crystal, symmetry, functional, remark, result
Zr4Ga9N14, "P63/m, hexagonal", ML-r2SCAN meta-GGA, -, energy of formation -0.84 eV per atom
Y7BeIr16O48, "P31m, trigonal", ML-r2SCAN meta-GGA, without LO-TO splitting, top optical phonon 763 cm⁻¹
Zr2S, Pnnm, ML-r2SCAN meta-GGA, without LO-TO splitting, top optical phonon 334 cm⁻¹
Hf2Sn5Te4CI3, "P1, triclinic", ML-r²SCAN+rVV10, -, bulk modulus 24.2 GPa